compound  symmetry  functional  v_m [km/s]
HgLaNaSe3  Cmcm, No. 63  ML-r²SCAN+rVV10  1.65